Rough figures, taken from calculations and perturbed at random

[approximate HSE06] HfZrO4 (Pc), Ti on Hf's site, an ordered alloy: transition level ε(-1/-2) measured from the VBM = 5.27 eV